These calculated values have been blurred a little, so none is exact

formula & space group & system & theory & remark & result \\
\hline
monoclinic HfO2 & - & nitrogen on the oxygen site paired with silicon substituting for hafnium & approximate HSE06 & N_O–Si_Hf(+5) can rearrange into a lower defect; N_O–Si_Hf(+4) has rearranged away from the named sites & ε(+5/+4) referenced to the valence band edge -0.16 eV \\
sinoite (Si2N2O) & - & B on Si's site next to a vacancy of O & approximate HSE06 & - & binding energy (positive if they attract) (B_Si(-1) + v_O(+2) → B_Si–v_O(+1)) 4.19 eV \\
alpha-Al2O3 & R-3c & nearest-neighbor pair of the aluminum vacancy and carbon at an aluminum site & approximate HSE06 & C_Al–v_Al(-3) may not be converged & -2/-3 level relative to the VBM 6.22 eV \\
SiGe & F-43m & migration of interstitial beryllium, ordered zinc-blende, charge +2 & approximate r2SCAN & - & long-range migration barrier (in all three dimensions) 0.37 eV \\
BN & F-43m & 1NN complex of a single Mg atom replacing B with one S atom in place of a host N atom & approximate HSE06 & - & neutral-state association energy 5.12 eV \\
zinc-blende GaAs & - & complex of Mg in place of one Ga atom and a missing As atom & approximate HSE06 & v_As can rearrange into a lower defect & binding energy of the neutral pair 1.59 eV \\
wurtzite AlN & - & substitutional Zr on the Al site with Ti occupying one Al site as its nearest neighbour & approximate HSE06 & - & E_B (neutral) 1.06 eV \\
α-quartz SiO2 & - & arsenic on the silicon site paired with an oxygen interstitial & approximate HSE06 & - & stabilization energy of the pair in As_Si(+1) + O_i(-1) → As_Si–O_i(0) 2.02 eV \\
zinc-blende InP & F-43m & missing P atom & approximate HSE06 & - & +1/-1 charge-state transition energy above the VBM 0.89 eV \\
hexagonal GaN & - & Al on Ga's site next to F on N's site & approximate HSE06 & - & complex binding energy for total charge +2 -0.29 eV \\
c-Si & - & one F atom in an interstitial position and a single F interstitial side by side & approximate HSE06 & - & energy released by the reaction F_i(-1) + F_i(+1) → F_i–F_i(0) 1.07 eV \\
monoclinic ZrO2 & - & first-neighbour pair formed by the La_Zr substitutional defect and Mg at a site normally held by Zr & approximate HSE06 & the host may rearrange around La_Zr–Mg_Zr(+1); a lower state of La_Zr–Mg_Zr(+1) may be missing; the host may rearrange around La_Zr–Mg_Zr(0) & thermodynamic charge transition level (+1/0) from the valence band 0.6 eV \\
ZrSiO4 & I41/amd & O vacancy paired with the H interstitial at nearest-neighbour distance & approximate HSE06 & - & (-1/-2) level measured from the valence band maximum 5.86 eV \\
SiC & F-43m & Sn interstitial with charge +4, 3C & approximate r2SCAN & - & hopping barrier for long-range diffusion (in all three dimensions) 4.33 eV \\
HfZrO4 & Pc & Ga_Hf-N_O complex, an ordered alloy & approximate HSE06 & Ga_Hf–N_O(+6) may not be converged; the host may rearrange around Ga_Hf(+1); the host may rearrange around N_O(+5); N_O(+5) may not be converged & pair binding energy (Ga_Hf(+1) + N_O(+5) → Ga_Hf–N_O(+6)) 2.58 eV \\
bixbyite In2O3 & - & interstitial F next to interstitial F & approximate HSE06 & F_i–F_i can rearrange into a lower defect; F_i can rearrange into a lower defect & binding energy with the Fermi level at mid-gap -0.28 eV \\